Properties predicted by machine learning for materials that may not exist

At the ML-r²SCAN level, Sc2SnO4 in Pnma shows a Debye temperature of the mean phonon frequency of 622 K.
At the ML-r²SCAN level, LaCu2InO5 in I4/mcm shows a Debye temperature of the mean phonon frequency of 564 K.